Properties predicted by machine learning for real and hypothetical materials (not calculations):

Al4La2PtZn in Amm2, #38 / ML-r2SCAN meta-GGA / plasma frequency along the direction where it is lowest: 2.8 eV
S2Ta5 in I4/mmm, #139 / ML-r2SCAN+rVV10 / plasma frequency along the direction where it is lowest: 2.5 eV
AgAuS2Te2 in P2/c, #13 / ML-r2SCAN meta-GGA / plasma frequency along the direction where it is lowest: 0.3 eV
BiGe2Se6 in P31m, #157 / ML-r2SCAN+rVV10 / plasma frequency along the direction where it is lowest: 0.8 eV